Approximate values: calculated results with some random noise added.

Note that the approximate HSE06 with spin–orbit coupling electron barrier from the first layer into the second for HgCdTe (Hg fraction 0.5625)/MgTe, strained to CdTe (001) is 1.61 eV.
In the case of Mo migration by the interstitial mechanism in GaAs (F-43m, zinc-blende, charge +2, unpaired electrons: 2) (remark: If the spin changes on the way, to 4 unpaired electrons, the barrier in r2SCAN could be as low as 1.17 eV; If the spin changes on the way, to 4 unpaired electrons, the barrier in HSE06 could be as low as 1.20 eV), the migration barrier (in all three dimensions) from approximate r2SCAN is 1.28 eV.
As for vacancy-mediated Ta diffusion on the Ni sublattice in fcc nickel, the vacancy formation energy with approximate r2SCAN comes out at 1.35 eV.
At the approximate HSE06 level, the transition level above valence band (-3/-4) for vanadium (V, which isn't a vacancy) on Si's site next to a vacancy of Si in 4H-SiC (P63mc) (remark: vanadium_Si–v_Si(-4) may not be converged; vanadium_Si–v_Si can rearrange into a lower defect) is about 3.12 eV.
The short answer is that the approximate r2SCAN vacancy formation energy for vacancy-mediated Cr diffusion on the Mo sublattice in bcc molybdenum is 3.01 eV.
Approximate HSE06 | migration of the Cu interstitial in diamond-cubic carbon (q = +1) (remark: The lowest form's or the saddle's largest moves, in the smaller cell and then in HSE06, add up to over 0.8 Å, so HSE06's value is less sure) | migration barrier (in all three dimensions) | 0.7 eV
Estimated electron barrier for the Pt (100)/single-layer MoTe₂ junction (remark: this method failed a lab check: a barrier's change between two contacts, against spectra) (approximate r2SCAN+rVV10 with HSE06 band edges): about 0.9 eV.
Turning to the Hf-Ge pair (Hf_{Al}–Ge_{Al}) in alpha-aluminum oxide (R3̄c, no. 167), the approximate HSE06 binding energy (positive if they attract) (between neutral defects) amounts to 2.93 eV.
When the vacancy-Mo pair (V_{W}–Mo_{W}) in tungstenite (tungsten disulphide) (P6₃/mmc, no. 194) is treated with approximate r2SCAN, the transition level above valence band (0/-1) is 0.5 eV.
In the approximate HSE06 description of Si₀.₅Ge₀.₅ on (001) Si with P substitution for either Ge or Si at the interface (1.69×10¹⁴ per cm²) (remark: the alloy is an ordered stand-in), the segregation energy (from the interior of Si) is 0.04 eV.
We report the approximate HSE06 metastable transition level above valence band (+2/+1) for the N-Al pair (N_{O}–Al_{Ga}) in IGZO (InGaZnO₄) (P2/m, no. 10, an ordered alloy) as about 1.38 eV.
Note on a Σ19(331) grain boundary in rhodium with interstitial sulfur at site 1 and oxygen replacing the host atom at the spacious site: segregation energy per defect with approximate r2SCAN (VASP, on a learned potential's structure, cutoff ev: 450, mesh ang: 32, semicore: True) is about -1.46 eV.
